Surrogate-model predictions for known or invented materials (not calculations).

Calculations on Cr migration by the interstitial mechanism in ZrCr5Al3 (P63/mcm) (path: the easiest) with ML-r2SCAN on a learned potential's paths yield a migration barrier Em of 0.55 eV. Calculations on tin(IV) oxide(100) (P2_12_12_1) (from the bulk band edges) with ML-HSE06 yield an ionization potential of 9.19 eV.